ML-r2SCAN predicts that U2OsC2 (space group I4/mmm) has a formation enthalpy of -0.28 eV/atom.

ML-PBEsol gives ordered Ca12Si1.5Ge1.5H4O20 (space group P6_322) a formation enthalpy of -2.63 eV/atom.

ML-r²SCAN+rVV10 predicts that C30H14SrF8O4 (space group P-1) has a formation enthalpy of -0.49 eV/atom.

ML-r²SCAN+rVV10 predicts that CuMn2Te4 (space group Fd-3m) has a formation enthalpy of -0.36 eV/atom.